ML-hybrid DFT (HSE06) gives the (010) face of vanadium ferrite [Fdd2, no. 43] (from the bulk band edges) an ionisation energy of 5.41 eV.
ML-DFT (r2SCAN) predicts that the (110) face of Be3Bi3PuSSe3 [P4/mbm, no. 127] has an electron work function of 4.33 eV.
an ML model of a dielectric-dependent hybrid with spin–orbit coupling predicts that a BaSnO3/LaScO3 heterostructure, coherently strained to (001)-oriented PbZrO3 (remark: this method failed a lab check) has a valence band offset Ev(BaSnO3) − Ev(LaScO3) of -0.47 eV.
ML-DFT (r2SCAN) predicts that AgSc3Y [I4mm, no. 107] has a bulk modulus B of 59 GPa.
an ML model of the study of a defect (r2SCAN+rVV10, against HSE06's band edges) predicts that the Cu interstitial in ordered In0.75Al0.25Sb [P-43m, no. 215] (remark: further charges may be stable) has an energy of formation of the defect with the Fermi energy at the gap centre, in the growth limit that favours it of 1.14 eV.
ML-hybrid DFT (HSE06) gives Zn on N's site in Ba14Sr3Zn7N16 [P-1] (remark: further charges may be stable) a (0/−) acceptor level above the valence band of 1.29 eV.
ML-DFT (r2SCAN) gives melt-quenched amorphous 50.4In2O3-49.6WO3 (mol%) (remark: a learned potential made the glass) a static k value of 15.2.
ML-r2SCAN+rVV10 gives CuGeLa3Se7 [P63, no. 173] (T = 300 K) an isotope-pure lattice thermal conductivity (LTC) of 1.92 W/(m·K).
ML-r2SCAN+rVV10 with HSE06 band edges gives K2PtS2(011) (Immm) on Cs2O(0001) (R-3m) a valence band offset Ev(K2PtS2) − Ev(Cs2O) of -0.68 eV.
ML-r2SCAN+rVV10 on a learned potential's paths gives diffusion of interstitial La in GaLa3Sb4 [P-43m, no. 215] (ion charge: 3, path: the easiest) a diffusion barrier of 0.93 eV.
ML-DFT (r2SCAN) predicts that a single Ga ↔ La site swap in BCCoGaLa6 [Pm-3m, no. 221] (charge: 0) has a ΔE for site exchange of a nearby atom pair of 2.54 eV.
ML-r2SCAN+D3 predicts that melt-quenched amorphous Ge37Ga5Te58 (remark: a learned potential made the glass) has an energy of formation per atom of 0.02 eV per atom.